Values estimated by a neural network for known or invented materials (not simulated directly).

Q: What does ML-r2SCAN+rVV10 with HSE06 band edges give for RbLuO2(10-11)/trigonal SiO2(10-11), fit 2?
A: The hole barrier from RbLuO2 into SiO2 is 3.39 eV.

Q: What does ML-HSE06 give for O vacancy in Pb8Ti15GeO48 [Cm] (remark: further charges may be stable)?
A: The (+/0) level relative to the valence band maximum is 2.24 eV.

Task: estimate the ML-r2SCAN+rVV10 with HSE06 band edges result for a film of ThNi2(0001) on BaAu2P4(001) (remark: this method failed a lab check).
Answer: Φ_Bn 0.39 eV

Q: What does ML-r²SCAN give for HfGaInO5(011) surface [Pnma]?
A: The ionisation energy is 6.82 eV.